Estimates for ideal, clean interfaces

hexagonal indium nitride (10-10) deposited on tetragonal strontium disulfide (112); ML-predicted r2SCAN+rVV10; work of separation: 1.8 J m⁻²
orthorhombic Ir2Si(010) deposited on trigonal tellurium(10-10); ML-predicted r2SCAN+rVV10 (remark: this method failed a lab check: work of separation); work of separation: 2 J m⁻²
tetragonal Zr3Te(110) deposited on tetragonal zinc fluoride (100); ML-predicted r2SCAN+rVV10 (remark: this method failed a lab check: work of separation); work of separation: 2.9 J m⁻²
P4/mcc TaTe4(100) on I4/m Nb4N5(001); ML-predicted r2SCAN+rVV10; work of separation: 0.9 J m⁻²